A fitted model's guesses

Compound  Space group  System  Functional  E_surf [J m⁻²]
SrTi3C4  P63/mmc  (0001) surface  ML-DFT (r2SCAN)  0.95